- In3CrO6: ML-estimated bandgap ~ 2.15 eV
CdBr1.98Cl0.02? ML-estimated bandgap is 4.76 eV.
Figure 3. Structure of Te0.3Ga1.86Sb0.14, whose ML-estimated forbidden gap is 0.9 eV.
"In3AsS3","ML-estimated forbidden gap","1.79 electronvolts"